Estimated by a model fitted to DFT

P42/mnm GeO2(100) with a P4/nmm LaSF(001) overlayer was studied in ML-r2SCAN+rVV10, where its work of separation equals 0.3 J/m².